Crystal	Space group	Method	Remark	Result
AlVO3	P21/m, #11	ML-HSE06 hybrid DFT	-	electronic contribution to the dielectric constant 3.59
In0.375Ga0.625As0.3125P0.6875/GaAs0.125P0.875 heterojunction, (001) orientation, at the in-plane lattice constant of GaAs	-	ML-HSE06 with spin–orbit coupling	this method failed a lab check	valence band offset of In0.375Ga0.625As0.3125P0.6875 with respect to GaAs0.125P0.875 -0.03 eV